(0001)-oriented Ba3Pt4Ge11 surface in P-62m
functional: ML-r2SCAN
surface energy: 0.8 J/m2

(100)-oriented NiUSe3 surface in Pnma
functional: ML-r2SCAN
surface energy: 0.5 J/m2

(010)-oriented AsPTe3 surface in P21/c
functional: ML-r2SCAN+rVV10
surface energy: 0.2 J/m2

(001)-oriented CaVO3F surface in C2/m
functional: ML-r2SCAN+D4
surface energy: 0.4 J/m2